Rough figures, taken from calculations and perturbed at random.

For the metastable transition level (+3/+4) above Ev for substitutional Zr on the In site neighboring substitutional C on the O site (Zr(In)–C(O)) in cubic indium(III) oxide, the approximate PBE0 value is about 1.82 eV.
We consider a Si-on-C antisite defect neighboring substitutional Ga on the Si site (Si(C)–Ga(Si)) in 4H-silicon carbide (remark: Ga_Si–Si_C(+5) can rearrange into a lower defect; Ga_Si–Si_C(+5) may not be converged; Ga_Si–Si_C can rearrange into a lower defect), for which the approximate hybrid DFT (HSE06) metastable transition level (+4/+5) above Ev is 0.94 eV.
Approximate DFT (r2SCAN) puts the metastable triple acceptor level (−3/−2) above Ev for substitutional C on the Si site neighboring substitutional C on the N site (C(Si)–C(N)) in beta-silicon nitride at about 3.9 eV.
For substitutional Si on the Y site neighboring substitutional N on the O site (Si(Y)–N(O)) in cubic yttria, the metastable double acceptor level (−2/−1) above Ev expected from approximate DFT (r2SCAN) is about 3.86 eV.
Going by approximate PBE0, the metastable triple donor level (+2/+3) above Ev for substitutional N on the O site neighboring substitutional C on the O site (N(O)–C(O)) in monoclinic gallium(III) oxide should be about 3.15 eV.
Next is Si on La's site next to interstitial H in hexagonal La2O3 (P-3m1), where approximate hybrid DFT (HSE06) puts the metastable acceptor level (−1/0) above Ev at about 5.0 eV.
For N on O's site next to Sr on Zr's site in monoclinic ZrO2 (P21/c) (remark: N_O–Sr_Zr(+5) may not be converged), the metastable transition level (+4/+5) above Ev at the approximate DFT (r2SCAN) level of theory is -0.68 eV.
Applied to substitutional Si on the Al site neighboring substitutional Ga on the Al site (Si(Al)–Ga(Al)) in alpha-aluminum oxide, approximate DFT (r2SCAN) gives the metastable donor level (0/+1) above Ev as 6.06 eV.
Modelling O on N's site next to interstitial H in Si2N2O (Cmc21) (remark: the host may rearrange around O_N–H_i(-2)) with approximate hybrid DFT (HSE06), one finds that the metastable double acceptor level (−2/−1) above Ev is about 4.65 eV.
According to approximate hybrid DFT (HSE06), the metastable acceptor level (−1/0) above Ev for Cu in an interstitial position neighboring substitutional Zr on the Si site (Cu(i)–Zr(Si)) in low quartz (silica) (remark: the host may rearrange around Zr_Si–Cu_i(-1)) equals 4.79 eV.
The value we adopt for the approximate DFT (r2SCAN) metastable transition level (+4/+5) above Ev of C on O's site next to W on Hf's site in HfZrO4 (Pc, an ordered alloy) is about 1.67 eV.
For a P vacancy neighboring substitutional Cd on the In site (V(P)–Cd(In)) in indium phosphide (InP), the approximate hybrid DFT (HSE06) metastable donor level (0/+1) above Ev is about 0.56 eV.
For the metastable donor level (0/+1) above Ev of substitutional Zr on the La site neighboring substitutional N on the O site (Zr(La)–N(O)) in A-type lanthana, approximate DFT (r2SCAN) yields about 1.12 eV.
We consider F in an interstitial position neighboring substitutional Ca on the Zr site (F(i)–Ca(Zr)) in baddeleyite (zirconium dioxide) (remark: Ca_Zr–F_i can rearrange into a lower defect), for which the approximate DFT (r2SCAN) metastable triple acceptor level (−3/−2) above Ev is about 0.5 eV.
Approximate PBE0 puts the metastable acceptor level (−1/0) above Ev for interstitial H in CaF2 (Fm-3m) at 5.6 eV.
